These calculated values have been blurred a little, so none is exact

{"compound": "Hf0.5Zr0.5O2 in hafnia's polar orthorhombic form, with Hf and Zr in alternate (001) planes", "system": "F_O-V_O pair", "method": "approximate HSE06", "binding energy for all-neutral constituents [eV]": 0.29}
{"compound": "monoclinic HfO2", "space_group": "P21/c", "system": "nearest-neighbour pair of F on the O sublattice and the Lu-on-Hf substitution", "method": "approximate HSE06", "complex binding energy, F_O(+1) + Lu_Hf(-1) → F_O–Lu_Hf(0) [eV]": 0.62}